{"formula": "glassy Si₀.₆₇Ti₀.₂₆P₀.₀₇O₂.₀₄", "xc": "ML-r2SCAN with HSE06's shift", "remark": "a learned potential made the glass; this method failed a lab check", "predicted band gap energy by the Tauc method [eV]": 4.81}
{"formula": "SrInGe₄N₇", "sg": "No. 186", "case": "(112̄0) face", "xc": "ML-r²SCAN", "γ_surf [J m⁻²]": 1.66}